# Predictions of a model fitted to DFT for known or invented materials

With ML-r²SCAN+rVV10, we obtain for the (1-11) facet of SrNb3Ag9IF25 (P1, no. 1) an ionization potential of 6.57 eV. Calculations on RbHoS2 (R-3m, no. 166) with ML-r²SCAN and r²SCAN+rVV10 yield a static dielectric constant of 10.9. Calculations on Cs2WU3O12 (R3m) with ML-HSE06 yield an estimated band gap of 1.88 eV. With ML-r²SCAN+U+rVV10, we obtain for CaTlCoNiF9 (Cc, no. 9) an estimated band gap of 1.21 eV.